crystal, symmetry, case, theory, isotopically pure lattice thermal conductivity [W/(m K)]
In2S5, Cc, at 300 K, ML-r2SCAN+rVV10, 0.81